Estimates for ideal, clean interfaces

| Formula | Method | Remark | Interfacial work of separation [J/m^2] |
|---|---|---|---|
| CdP2(010)/tetragonal ZrO2(001) | ML-estimated r2SCAN+rVV10 | - | 0.55 |
| Pbam Ru5Si3(110) on Pm-3m HfRu(110) | ML-estimated r2SCAN+rVV10 | - | 4.55 |
| Ba3W2O9(01-12)/BaZnF4(010) | ML-estimated r2SCAN+rVV10 | - | 0.66 |
| Fm-3m TiN(100) on Pm-3m TiRe(100) | ML-estimated r2SCAN+rVV10 | - | 6.17 |
| R-3m KErTe2(10-14) on R-3m KLaTe2(01-12) | ML-estimated r2SCAN+rVV10 | - | 0.48 |
| Ni3Si(100)/Cs2SnCl6(100) | ML-estimated r2SCAN+rVV10 | this method failed a lab check: work of separation | 0.44 |
| Pnma SrCaGe(001) on F-43m CuI(111)A | ML-estimated r2SCAN+rVV10 | - | 0.82 |
| LaMg3(111)/MgPd(100) | ML-estimated r2SCAN+rVV10 | - | 3.13 |
| Ti(0001)/AlAs(111)B | ML-estimated r2SCAN+rVV10 | this method failed a lab check: work of separation | 3.48 |
| Cmc21 WP2(010) on R-3c Al2O3(01-12) | ML-estimated r2SCAN+rVV10 | this method failed a lab check: work of separation | 0.66 |
| Sb2Te3(0001)/BaAgSb(0001) | ML-estimated r2SCAN+rVV10 | - | 0.48 |
| TaO2(100)/Fe3Al2Si4(021) | ML-estimated r2SCAN+rVV10 | - | 1.81 |
| Cmcm YGe(010) on F-43m InAs(110) | ML-estimated r2SCAN+rVV10 | this method failed a lab check: work of separation | 1.39 |
| Pmmn RuB2(110) on P4/mmm CuAu(110) | ML-estimated r2SCAN+rVV10 | - | 3.03 |
| K(110)/LuIr2(111) | ML-estimated r2SCAN+rVV10 | - | 1.45 |
| Pm-3m ScAl3(100) on Fm-3m ScN(100) | ML-estimated r2SCAN+rVV10 | this method failed a lab check: work of separation | 1.25 |